* LuMnS₃ (space group P2₁/c, #14): ML-r²SCAN+U direction-averaged coefficient of linear thermal expansion (CLTE) at 300 K 11.9 ×10⁻⁶ K⁻¹
* Gd2MgO4 (space group P63/mmc): ML-r²SCAN, quasi-harmonic to first order mean linear thermal expansion coefficient at 300 K from r2SCAN 8.1 ×10⁻⁶ K⁻¹
* MgInSiN₃ (space group Pna2₁, #33): ML-r²SCAN, quasi-harmonic to first order mean linear thermal expansion coefficient at 300 K from r2SCAN 4.1 ×10⁻⁶ K⁻¹
* Zr₃Cr₂Ni₁₀B₁₀ (space group I4/mmm, #139): ML-r²SCAN direction-averaged coefficient of linear thermal expansion (CLTE) at 300 K 7.9 ×10⁻⁶ K⁻¹
* Ba₃BeS₄ (space group I4̄2m, #121): ML-r²SCAN, quasi-harmonic to first order mean linear thermal expansion coefficient at 300 K from r2SCAN 14.5 ×10⁻⁶ K⁻¹
* ThNiRu (space group Pnma, #62): ML-r²SCAN, quasi-harmonic to first order mean linear thermal expansion coefficient at 300 K from r2SCAN 10.0 ×10⁻⁶ K⁻¹
* Cs2Rb3IO6 (space group C2/m): ML-r²SCAN, quasi-harmonic to first order mean linear thermal expansion coefficient at 300 K from r2SCAN 22.9 ×10⁻⁶ K⁻¹
* MgBe₁₀C₄N₂ (space group P4̄m2, #115): ML-r²SCAN, quasi-harmonic to first order mean linear thermal expansion coefficient at 300 K from r2SCAN 8.1 ×10⁻⁶ K⁻¹
* YScU₂C₄ (space group I4/mcm, #140): ML-r²SCAN, quasi-harmonic to first order mean linear thermal expansion coefficient at 300 K from r2SCAN 7.5 ×10⁻⁶ K⁻¹
* InP4N7 (space group Pmn21): ML-r²SCAN, quasi-harmonic to first order mean linear thermal expansion coefficient at 300 K from r2SCAN 4.6 ×10⁻⁶ K⁻¹
* Zn₂Pt₄GeSb (space group P4/mmm, #123): ML-r²SCAN, quasi-harmonic to first order mean linear thermal expansion coefficient at 300 K from r2SCAN 14.7 ×10⁻⁶ K⁻¹
* SrLaSi2 (space group P2/m): ML-r²SCAN direction-averaged coefficient of linear thermal expansion (CLTE) at 300 K 11.6 ×10⁻⁶ K⁻¹
* Rb₄HfO₄ (space group P2₁/c, #14): ML-r²SCAN direction-averaged coefficient of linear thermal expansion (CLTE) at 300 K 19.5 ×10⁻⁶ K⁻¹
* ReRuAlB₂ (space group I4mm, #107): ML-r²SCAN, quasi-harmonic to first order mean linear thermal expansion coefficient at 300 K from r2SCAN 6.0 ×10⁻⁶ K⁻¹
* ZrTa₂Ga₆ (space group P6₂22, #180): ML-r²SCAN direction-averaged coefficient of linear thermal expansion (CLTE) at 300 K 10.6 ×10⁻⁶ K⁻¹
* TaMo (space group P4/nmm, #129): ML-r²SCAN direction-averaged coefficient of linear thermal expansion (CLTE) at 300 K 5.5 ×10⁻⁶ K⁻¹